Learned estimates of DFT results for possibly hypothetical materials.

NiAl₃Co₄Se₁₂ [Im-3]
functional: ML-r2SCAN+U
largest phonon DOS gap: 27 cm-1

BaSnAs2O8 [Pna21]
functional: ML-r2SCAN meta-GGA
largest phonon DOS gap: 196 cm-1

Ag2MgTaTe4 [P21]
functional: ML-r2SCAN+rVV10
largest phonon DOS gap: 35 cm-1

CuSrF₄ [I4₁/amd]
functional: ML-r2SCAN meta-GGA
largest phonon DOS gap: 29 cm-1

Tl₂Nb₆ZnCl₁₈ [R-3]
functional: ML-r2SCAN+U
largest phonon DOS gap: 22 cm-1

Th₇Ge₉BP [C2]
functional: ML-r2SCAN meta-GGA
largest phonon DOS gap: 110 cm-1

KAgHfSeS2 [P21/m]
functional: ML-r2SCAN meta-GGA
largest phonon DOS gap: 5 cm-1

YPdRhAl [P-1]
functional: ML-r2SCAN meta-GGA
largest phonon DOS gap: 31 cm-1

BaNiAs2O7 [P-1]
functional: ML-r2SCAN+U
largest phonon DOS gap: 149 cm-1

DySc3NbFeO10 [R3m]
functional: ML-r2SCAN+U
largest phonon DOS gap: 30 cm-1

CsBiNi₂F₈ [I422]
functional: ML-r2SCAN meta-GGA
largest phonon DOS gap: 13 cm-1

Ni₃As₇O₁₃Cl [R3c]
functional: ML-r2SCAN+U
largest phonon DOS gap: 93 cm-1